Values estimated by a neural network for possibly hypothetical materials

We ran ML-r2SCAN on Fe3Zr2 [I4/mmm, no. 139] and found that its interband imaginary permittivity ε″ at 2 eV is 21.4.